Estimates from a network trained on simulations for possibly hypothetical materials (not first-principles results)

ZrIn in Pm-3m / ML-r²SCAN, quasi-harmonic to first order / mean linear thermal expansion coefficient at 300 K from r2SCAN: 10.3 ×10⁻⁶ K⁻¹
P2Ir2O9 in Cc / ML-r²SCAN / average linear thermal expansivity at T = 300 K: 4.7 ×10⁻⁶ K⁻¹
Ca8Zn4SnBi3Sb4 in Cc / ML-r²SCAN+rVV10, quasi-harmonic to first order / mean linear thermal expansion coefficient at 300 K from r2SCAN: 15.4 ×10⁻⁶ K⁻¹
MnCoB2 in Pmn2_1 / ML-r²SCAN, quasi-harmonic to first order / mean linear thermal expansion coefficient at 300 K from r2SCAN: 8.6 ×10⁻⁶ K⁻¹
D011 NiAl3 / ML-r²SCAN, quasi-harmonic to first order / mean linear thermal expansion coefficient at 300 K from r2SCAN: 11.5 ×10⁻⁶ K⁻¹
MgZnS2 in Pca2_1 / ML-r²SCAN+rVV10, quasi-harmonic to first order / mean linear thermal expansion coefficient at 300 K from r2SCAN: 5.9 ×10⁻⁶ K⁻¹
TiVN2 in I4_1/amd / ML-r²SCAN, quasi-harmonic to first order / mean linear thermal expansion coefficient at 300 K from r2SCAN: 6.3 ×10⁻⁶ K⁻¹
Y4Ir3Zr in Pmm2 / ML-r²SCAN, quasi-harmonic to first order / mean linear thermal expansion coefficient at 300 K from r2SCAN: 9.4 ×10⁻⁶ K⁻¹
Sc2SbS in P6_3/mmc / ML-r²SCAN, quasi-harmonic to first order / mean linear thermal expansion coefficient at 300 K from r2SCAN: 12.2 ×10⁻⁶ K⁻¹
Ba5Ga2Sb6 in Pbam / ML-r²SCAN+rVV10, quasi-harmonic to first order / mean linear thermal expansion coefficient at 300 K from r2SCAN: 14.1 ×10⁻⁶ K⁻¹
TiTeCl3F5 in Cm / ML-r²SCAN / average linear thermal expansivity at T = 300 K: 30.4 ×10⁻⁶ K⁻¹
Gd3Pt4 in Immm / ML-r²SCAN, quasi-harmonic to first order / mean linear thermal expansion coefficient at 300 K from r2SCAN: 10.4 ×10⁻⁶ K⁻¹
Y6Li23 in Fm-3m / ML-r²SCAN, quasi-harmonic to first order / mean linear thermal expansion coefficient at 300 K from r2SCAN: 26.7 ×10⁻⁶ K⁻¹
Zr2Nb11V3SiGe8 in Cccm / ML-r²SCAN, quasi-harmonic to first order / mean linear thermal expansion coefficient at 300 K from r2SCAN: 7.5 ×10⁻⁶ K⁻¹
Ba2VIO6 in Fm-3m / ML-r²SCAN / average linear thermal expansivity at T = 300 K: 14.2 ×10⁻⁶ K⁻¹
Y2Ti4Sn4O19 in P2_12_12_1 / ML-r²SCAN / average linear thermal expansivity at T = 300 K: 6.2 ×10⁻⁶ K⁻¹